Every entry in this file is a machine-learned estimate of what the listed functional would return, not a calculated or measured result. Some random noise has been added.

The interfacial segregation energy (energy at the preferred interface site, taking the semiconductor interior as zero) obtained with estimated r2SCAN for the Be-on-Si substitution sitting between the Ca (fcc) film and the Si(111) surface (remark: an idealized interface) is -1.21 eV.
Estimated total vacancy-dopant binding energy for a vacancy with one Se and three Sb on neighbouring lattice sites in diamond-cubic Ge (Fd-3m) (remark: all defects neutral) (estimated HSE06): about 6.8 eV.
Within the estimated r2SCAN+rVV10 approximation, the interfacial work of separation for W(110) bonded to Si-terminated CoSi(111) with Ti at an areal density of 13.1 nm^-2 in between (remark: this method has passed no lab check, and failed one on pairs that react) takes the value 5.28 J m-2.
In the estimated r2SCAN+rVV10 description of Ti(0001) bonded to HfC(001) with an amount of Cr equivalent to 1/2 ML in between (remark: this method has passed no lab check, and failed one on pairs that react), the relaxed interfacial work of separation is 4.5 J m-2.
Within the estimated HSE06 approximation, the binding energy (positive if they attract) (between neutral defects) for the Br–Ni complex (Br_{C}–Ni_{Si}) in 3C-SiC takes the value 4.1 eV.
The binding energy (positive if they attract) (between neutral defects) for the Zn_{i}–La_{Ge} pair in zinc-blende SiGe (alloy with ordered site occupancy), according to estimated HSE06, is 2.61 eV.
For the binding energy Eb for neutral defects (isolated defects minus complex) for F on O's site next to interstitial Ag in MgO (Fm-3m), the estimated HSE06 value is about 1.0 eV.
Property: best-site segregation energy; system: B occupying one Si site at the interface of Si(001) with an overlayer of a-Nb2O5 (remark: an idealized interface; a learned potential made the glass); estimated r2SCAN value: -0.6 eV.
The estimated r2SCAN+rVV10 result for the impurity-modified work of separation of Rh(001) bonded to MoN(10-11) with O at 0.17 monolayer coverage in between (remark: this method has passed no lab check, and failed one on pairs that react) is about 2.8 J m-2.
Estimated HSE06 E_b (positive = bound) for neutral defects for the complex formed by substitutional hydrogen and substitutional arsenic in α-Ge: 1.4 eV.
The binding energy Eb for neutral defects (positive if bound) that estimated HSE06 assigns to the Br_O–Liᵢ center in A-La₂O₃ is 0.1 eV.
Method: estimated r2SCAN+rVV10; property: separation energy per unit area (after relaxation, impurity kept on the side that minimizes the energy); structure: LaPO4(010) coated with Rh(111), with Mn at a coverage of 0.73 ML at the boundary (remark: this method failed a lab check: a work of adhesion's change between two substrates); value: about 1.20 J m-2.
The work of separation after relaxation for Rh(111) in contact with IrO2(110) across an interface containing S at an areal density of 5.0 nm^-2 (remark: this method has passed no lab check, and failed one on pairs that react), according to estimated r2SCAN+rVV10, is 1.56 J m-2.
What does estimated HSE06 give for the binding energy (positive if they attract) (between neutral defects) of the Mn–N complex (Mn_Si–Nᵢ) in tetragonal ZrSiO₄ (I4₁/amd)? about 2.6 eV.
Question: For one P atom in place of a host Si atom where GdSi2 meets Si(001) (remark: an idealized interface), what is the segregation energy per atom (most stable interface position minus a position inside the semiconductor) in estimated r2SCAN? Answer: -1.79 eV.
The binding energy (positive if they attract) (between neutral defects) for Te on O's site next to interstitial H in wurtzite ZnO (P63mc), according to estimated HSE06, is 0.33 eV.
